Estimates for ideal, clean interfaces

* film of ZrMo$_2$(111) [Fd$\bar{3}$m] on Os(0001) [P6$_3$/mmc]: ML-estimated r2SCAN+rVV10 work of separation 6.2 J/m²
* film of CuSe$_2$(010) [Pnnm] on TlF(100) [Pbcm]: ML-estimated r2SCAN+rVV10 (remark: this method failed a lab check: work of separation) work of separation 0.3 J/m²
* film of MoC(10$\bar{1}$0) [P$\bar{6}$m2] on AlInAs$_2$(112) [P$\bar{4}$m2] [zincblende (110)]: ML-estimated r2SCAN+rVV10 (remark: this method failed a lab check: work of separation) work of separation 1.8 J/m²
* film of BaCu$_4$S$_3$(011) [Cmcm] on Au$_2$O$_3$(110) [Fdd2]: ML-estimated r2SCAN+rVV10 work of separation 2.6 J/m²